Estimated by a model fitted to DFT

{"compound": "film of Mo(110) on Sr3BiN(110)", "method": "ML-predicted r2SCAN+rVV10", "remark": "this method failed a lab check: work of separation", "work of separation [J/m²]": 1.03}
{"compound": "film of TaS2(0001) on YGe(010)", "method": "ML-predicted r2SCAN+rVV10", "work of separation [J/m²]": 2.29}